Formula; Functional; Remark; Unrelaxed work of separation [J/m²]
Nb3Sc on amorphous ZrO2; ML-r2SCAN meta-GGA; a learned potential made the glass; 4.14
Ga3Ca on amorphous SiO2; ML-r2SCAN meta-GGA; a learned potential made the glass; 1.44
VSi gate on a-HfO2; ML-r2SCAN meta-GGA; a learned potential made the glass; 1.66
crystalline Zr3HfN4 gate on a-Al2O3; ML-r2SCAN meta-GGA; a learned potential made the glass; 1.28
crystalline V3Nb on amorphous ZrO2; ML-r2SCAN meta-GGA; a learned potential made the glass; 3.98
Nb3Pb gate on a-HfO2; ML-r2SCAN meta-GGA; a learned potential made the glass; 1.03
crystalline TaZr on amorphous Al2O3 with 7 O/nm² between them; ML-r2SCAN meta-GGA; a learned potential made the glass; 2.25
Sn3Cr on amorphous ZrO2 with 7 O/nm² between them; ML-r2SCAN meta-GGA; a learned potential made the glass; 2.46